Estimates, from a fitted model

For each compound: ML-estimated thermal conductivity [W/m·K]; ML-estimated Debye temperature θ_D [K]
Cu₀.₉₁Ni₀.₀₉BiSeO: 0.87 240
CuSb₀.₄₃Bi₀.₅₇S₂: 0.68 241
Zn0.2Mn0.8Se: 3.38 208
La2P2W: 2.11 262
Zr₀.₈Te₀.₂Br₃.₂₃: 0.60 133
Na₀.₂Li₀.₈I: 0.74 185
BaGa₂SnS₆: 0.91 251
GdSr₄B₃O₁₀: 1.53 408